Formula, Space group, Case, Functional, Remark, (0/1−) defect level above the top of the valence band [eV]
CsDyS4, "P4/nbm, #125", Br_S center, ML-DD-RSH-CAM, further charges may be stable; 4f levels left out, 1.0
Pt2SnS6, "C2/m, #12", Al_Sn center, ML-r²SCAN+rVV10 with HSE06 band edges, further charges may be stable, 0.3
KCa2Si3O8(OH), "P-1, #2", v_Si center, ML-r²SCAN with HSE06 band edges, further charges may be stable, 2.5
GeMo2O8, "P-31c, #163", Mo_Ge center, ML-HSE06, further charges may be stable, 3.7
Sc2GeTe4, "C2/m, #12", Cu_Sc center, ML-HSE06, further charges may be stable, 0.0
InP, P-6m2, P vacancy, ML-r²SCAN+rVV10 with HSE06 band edges, further charges may be stable, 1.0
RbCuO, "I4/mmm, #139", Cu_i center, ML-HSE06, further charges may be stable, 1.9
Gd3Al3Ga2O12, Ia-3d, N on O's site, ML-HSE06, further charges may be stable, 2.7
Cs2Sr3PaSiSe4S4, "R-3m, #166", v_Pa center, ML-r²SCAN+rVV10 with HSE06 band edges, further charges may be stable, 1.0
CsCuZnTe2, "I-4m2, #119", N_Te center, ML-DD-RSH-CAM, further charges may be stable, 0.6
Ag2ZnSnS4 (silver zinc tin sulfide), "I-42m, #121", N_S center, ML-r²SCAN with HSE06 band edges, further charges may be stable, 0.8
ZnInSbTe, "R3m, #160", C_Sb center, ML-DD-RSH-CAM, further charges may be stable, 0.0